Surrogate-model predictions for possibly hypothetical materials (not calculations):

[ML-DFT-r2SCAN] Sr3Au2Ge2 (space group P4/mmm): phonon-limited resistivity at 300 K = 58 μΩ cm
[ML-DFT-r2SCAN] amorphous Si22Al14.7O57.6N5.7 (remark: a learned potential made the glass): static dielectric constant = 5.7